These calculated values have been blurred a little, so none is exact.

Within the approximate HSE06 hybrid DFT approximation, the metastable transition level above valence band (+5/+4) for the F(O)–C(O) pair in cubic In2O3 (remark: the host may rearrange around C_O–F_O(+5); C_O–F_O(+5) may not be converged) takes the value 2.1 eV.
Property: metastable transition level above valence band (+1/0); system: the H(i)–O(P) pair in zinc blende InP (remark: O_P–H_i(0) has rearranged away from the named sites); approximate HSE06 hybrid DFT value: about 0.89 eV.
For the Si(Hf)–C(O) pair in monoclinic HfZrO4 (Pc, ordered alloy structure), we find the approximate HSE06 hybrid DFT metastable transition level above valence band (-1/-2) to be about 3.21 eV.
For Ti on Hf's site next to interstitial H in HfSiO4 (I41/amd), the approximate HSE06 hybrid DFT metastable transition level above valence band (-1/-2) is about 5.2 eV.
If approximate HSE06 hybrid DFT is used for F on O's site next to interstitial H in wurtzite BeO (P63mc) (remark: some electrons of F_O–H_i(-4) may be the host's own; F_O–H_i(-4) may not be converged), the resulting metastable transition level above valence band (-3/-4) is 8.68 eV.
With approximate r2SCAN meta-GGA, the metastable transition level above valence band (+1/0) for the Ga(i)–Ca(Ga) pair in α-GaN is 2.6 eV.
Within the approximate r2SCAN meta-GGA approximation, the metastable transition level above valence band (-1/-2) for V(Hf) in hafnon (HfSiO4) takes the value about 1.14 eV.
The short answer is that the approximate r2SCAN meta-GGA metastable transition level above valence band (0/-1) for the Mg(Sc)–F(O) pair in C-type Sc2O3 is 4.87 eV.
In the case of the N(i)–As(Si) pair in Si-I, the metastable transition level above valence band (+2/+1) from approximate r2SCAN meta-GGA is -0.03 eV.
For H(i) in wurtzite BeO, the approximate HSE06 hybrid DFT metastable transition level above valence band (+1/0) is 6.2 eV.
Our approximate HSE06 hybrid DFT estimate of the metastable transition level above valence band (-2/-3) for the H(i)–V(Zr) pair in monoclinic HfZrO4 (Pc, ordered alloy structure) is about 1.79 eV.
For the F(i)–C(i) pair in 4H-SiC (P63mc) (remark: the host may rearrange around C_i–F_i(+3)), the metastable transition level above valence band (+3/+2) expected from approximate r2SCAN meta-GGA is 0.2 eV.
Modelling the Ta(Zr)–N(O) pair in monoclinic ZrO2 (P21/c) with approximate r2SCAN meta-GGA, one finds that the metastable transition level above valence band (+4/+3) is about 0.13 eV.
The short answer is that the approximate r2SCAN meta-GGA metastable transition level above valence band (-6/-7) for the V(Zr)–Ta(Hf) pair in monoclinic HfZrO4 (Pc, ordered alloy structure) (remark: some electrons of Ta_Hf–v_Zr(-7) may be the host's own; Ta_Hf–v_Zr(-7) may not be converged; Ta_Hf–v_Zr can rearrange into a lower defect) is about 5.2 eV.
If approximate r2SCAN meta-GGA is used for the Mg(Zr)–C(O) pair in monoclinic ZrO2, the resulting metastable transition level above valence band (-2/-3) is 2.95 eV.
[approximate HSE06 hybrid DFT] The metastable transition level above valence band (0/-1) for the C(As)–C(As) pair in cubic BAs is 0.6 eV.
What does approximate HSE06 hybrid DFT give for the metastable transition level above valence band (+3/+2) of the Ti(Al)–C(N) pair in wurtzite AlN (P63mc)? -0.07 eV.
